{"compound": "BeZn2Co3Te6", "space_group": "Pbcm, No. 57", "method": "ML-r²SCAN+rVV10", "vibrational Helmholtz free energy at 200 K [meV atom⁻¹]": -0.2}
{"compound": "Gd3MnGa5O14", "space_group": "P-1", "method": "ML-r²SCAN+U", "vibrational Helmholtz free energy at 200 K [meV atom⁻¹]": 56.5}
{"compound": "Sr2FePtO6", "space_group": "P21/c, No. 14", "method": "ML-r²SCAN+U", "vibrational Helmholtz free energy at 200 K [meV atom⁻¹]": 41.8}
{"compound": "Y6BiO12", "space_group": "R-3", "method": "ML-r²SCAN", "vibrational Helmholtz free energy at 200 K [meV atom⁻¹]": 45.4}
{"compound": "La4GeIn", "space_group": "F-43m, No. 216", "method": "ML-r²SCAN", "vibrational Helmholtz free energy at 200 K [meV atom⁻¹]": -28.4}
{"compound": "CaYMgTaO6", "space_group": "Pc", "method": "ML-r²SCAN", "vibrational Helmholtz free energy at 200 K [meV atom⁻¹]": 55.5}
{"compound": "NaFeI3", "space_group": "Cmcm, No. 63", "method": "ML-r²SCAN+U", "vibrational Helmholtz free energy at 200 K [meV atom⁻¹]": -25.0}
{"compound": "Zr9Mo4Fe", "space_group": "P63/mmc, No. 194", "method": "ML-r²SCAN", "vibrational Helmholtz free energy at 200 K [meV atom⁻¹]": 3.0}
{"compound": "Pr2Se4O11", "space_group": "I-4m2", "method": "ML-r²SCAN", "vibrational Helmholtz free energy at 200 K [meV atom⁻¹]": 48.6}
{"compound": "CaGa2GeO6", "space_group": "Cc, No. 9", "method": "ML-r²SCAN", "vibrational Helmholtz free energy at 200 K [meV atom⁻¹]": 60.8}
{"compound": "BaGa4Cu6Ge16", "space_group": "P1, No. 1", "method": "ML-r²SCAN", "vibrational Helmholtz free energy at 200 K [meV atom⁻¹]": 4.1}
{"compound": "RbAgSO4", "space_group": "P21/c, No. 14", "method": "ML-r²SCAN", "vibrational Helmholtz free energy at 200 K [meV atom⁻¹]": 49.6}
{"compound": "InGdF6", "space_group": "C2/m, No. 12", "method": "ML-r²SCAN+rVV10", "vibrational Helmholtz free energy at 200 K [meV atom⁻¹]": 27.7}
{"compound": "Ru2MnGe", "space_group": "Fm-3m", "method": "ML-r²SCAN", "vibrational Helmholtz free energy at 200 K [meV atom⁻¹]": 19.4}
{"compound": "OsSbS", "space_group": "P63/mmc, No. 194", "method": "ML-r²SCAN+rVV10", "vibrational Helmholtz free energy at 200 K [meV atom⁻¹]": 23.2}
{"compound": "AgYF4", "space_group": "Pnma, No. 62", "method": "ML-r²SCAN", "vibrational Helmholtz free energy at 200 K [meV atom⁻¹]": 23.2}